Estimated by a model fitted to DFT

monoclinic HfO2 [P21/c], Sn on Hf's site next to interstitial N / ML-predicted HSE06 (remark: shallow levels aren't counted) / thermodynamic charge transition level (+1/-1) from the valence band: 2.56 eV